Estimates for ideal, clean interfaces

Pm-3m SmRh(110) on Fd-3m LuIr2(110) by ML-r2SCAN+rVV10 => separation work 3.6 J/m^2
Fd-3m LaRh2(110) on F-43m AlSb(110) by ML-r2SCAN+rVV10 (remark: this method failed a lab check: work of separation) => separation work 2.2 J/m^2
NaF(100) covered by BaCl₂(100) by ML-r2SCAN+rVV10 => separation work 0.2 J/m^2
Pd₁₃Te₃(100) covered by ErAs(100) by ML-r2SCAN+rVV10 => separation work 2.2 J/m^2